Properties predicted by machine learning for possibly hypothetical materials (not calculations)

Crystal, Space group, Method, Clamped-ion dielectric permittivity ε(∞)
Ca(HTeO3)2·2H2O, P2_1/c, ML-hybrid DFT (HSE06), 3.1
KRbSn2Sb2, C222_1, ML-r2SCAN and r2SCAN+rVV10, 12
MgInGaO4, I-4, ML-hybrid DFT (HSE06), 3.2
NaYbTe2O8, P2/c, ML-hybrid DFT (HSE06), 3.4